# Neural-network predictions for possibly hypothetical materials

Compound; Symmetry; Functional; Result
Sn3NiLi2O8; R-3m; ML-r2SCAN+U and HSE06; optical permittivity ε_opt 3.47
Al2PbO4; Ama2; ML-HSE06; optical permittivity ε_opt 3.31
SnBaAg2O4; I-42m; ML-r2SCAN; ion-clamped dielectric constant (r²SCAN) 4.80
Na2GeO2; P212121; ML-HSE06; optical permittivity ε_opt 3.27
Sn3Sc4O12; Ima2; ML-r2SCAN; ion-clamped dielectric constant (r²SCAN) 4.32
RbAlC2O6; P-1; ML-HSE06; optical permittivity ε_opt 2.40
CuTiRb2F8; I41/a; ML-HSE06; optical permittivity ε_opt 2.19
Ba3La2V10Ge3Bi2O40; P1; ML-r2SCAN; ion-clamped dielectric constant (r²SCAN) 3.93
Ga2CoO4; P4122; ML-r2SCAN+U and HSE06; optical permittivity ε_opt 3.87
Sn11AgLaSe4S12; P21/c; ML-r2SCAN and r2SCAN+rVV10; optical permittivity ε_opt 10.8
HfAg2SiO5; P-421m; ML-r2SCAN; optical permittivity ε_opt 4.09
DyAlO3; P-1; ML-HSE06; optical permittivity ε_opt 3.23